# ML estimates for materials that may not exist (not simulated directly)

SnCs5P3(11-1) in #14
functional: ML-r2SCAN
surface energy: 0.21 J/m²

monolayer PtS2 on Au(100)
functional: ML-r2SCAN+rVV10 with HSE06 band edges
remark: this method failed a lab check
electron barrier: 0.91 eV

EuSi2 deposited on Si (110), with interfacial Ga
functional: ML-r2SCAN
interface energy: 1.00 J/m²

amorphous Sr49Si37Ta14 oxynitride with 39% N
functional: ML-r2SCAN
remark: a learned potential made the glass
predicted gap with tail states: 2.82 eV

NpHgLiO5 in #15
functional: ML-HSE06
predicted band gap: 2.69 eV

TiZn12Ga39 in F222, Zn and Ti on each other's sites, charge: 0
functional: ML-r2SCAN
energy to exchange two nearby atoms: 0.75 eV

film of BaNbO3 (100) [Pm-3m] on WS2 (0001) [P63/mmc]
functional: ML-r2SCAN+rVV10 with HSE06 band edges
remark: this method failed a lab check
electron barrier: 0.31 eV

SnAg4BeK2S6 in #2, antisite beryllium on the silver sublattice, in the growth regime where the defect forms most readily
functional: ML-r2SCAN with HSE06 band edges
remark: further charges may be stable
formation energy with Fermi level in mid gap: 1.02 eV

MgAg2SiS4 in #82
functional: ML-HSE06 with spin-orbit coupling where it matters, over all directions
mean electron mass: 0.266 electron masses

Cr2GaBaO8 in #99
functional: ML-r2SCAN+U
plasma frequency: 0.45 eV

SnAl2S4(010) in #66, from the bulk band edges
functional: ML-r2SCAN+rVV10
ionization potential: 5.57 eV

chlorine monofluoride (ClF) in #14
functional: ML-HSE06
predicted band gap: 3.93 eV

Zn(0001) on Zr-ended CaZrO3(010) (orthorhombic perovskite structure)
functional: ML-r2SCAN+rVV10 with HSE06 band edges
electron barrier: 2.07 eV

Ni3Cu2Tl10P15 in #44
functional: ML-r2SCAN
resistivity at 300 K: 88 μΩ cm

amorphous As29Si71
functional: ML-r2SCAN+rVV10
remark: a learned potential made the glass
Young's modulus: 77 GPa

W4BaN5 in #123
functional: ML-r2SCAN+rVV10
plasma frequency: 3.88 eV

lanthanum lutetium oxide (LaLuO3) in #73
functional: ML-GW (G0W0 from r2SCAN)
predicted band gap: 5.54 eV

LaAl0.75Sc0.25O3/SrSnO3 interface, pseudomorphic on AgTa0.25Nb0.75O3(001)
functional: an ML model of a dielectric-dependent hybrid + spin-orbit coupling
remark: this method failed a lab check
hole barrier from the first layer into the second: 0.76 eV

RhSc2Ca in #62
functional: ML-r2SCAN
energy of formation: -0.45 eV per atom

Er2Si2O7 in P21/c
functional: ML-r2SCAN+rVV10
mean electron mass: 0.50 electron masses

F solute in Ti at 700 K
functional: ML-r2SCAN
free energy of segregation to grain boundaries: -0.16 eV

a-Ge10As16Te14Se60
functional: ML-r2SCAN+rVV10
remark: a learned potential made the glass
formation energy: -0.04 eV/atom

LiPSe2 in #9
functional: ML-r2SCAN+rVV10
mean lattice thermal conductivity with one isotope of each element at 300 K by the Boltzmann equation in r2SCAN: 1.67 W/(m K)

InP0.8125Sb0.1875/In0.6875Al0.25Ga0.0625P0.375Sb0.625 on InAs(001)
functional: ML-HSE06 + spin-orbit coupling
remark: this method failed a lab check
hole barrier from the first layer into the second: -0.33 eV

amorphous Fe67Co16B5P12 alloy
functional: ML-r2SCAN
remark: a learned potential made the glass; the modulus is about 15% above a fully relaxed glass's
Young's modulus: 151 GPa

vigezzite (calcium metaniobate)
functional: ML-r2SCAN
mean electron mass: 1.65 electron masses

PdLa6Sb2Te3 in #12
functional: ML-r2SCAN+rVV10
predicted band gap: 0.00 eV

YbNaFr2F6 in #225
functional: ML-r2SCAN
hole mass: 25.8 m_e

amorphous Ge30In13Sb16Se41
functional: ML-r2SCAN+rVV10
remark: a learned potential made the glass
density: 5.34 g/cm³

Ga4MgNa5 in #123
functional: ML-r2SCAN
plasma frequency: 6.32 eV

Pt3Lu in #191
functional: ML-r2SCAN
bulk modulus: 198 GPa

amorphous 23.2La2O3·22.4Y2O3·40SiO2·14.4Al2O3
functional: ML-r2SCAN
remark: a learned potential made the glass
formation energy: -3.47 eV/atom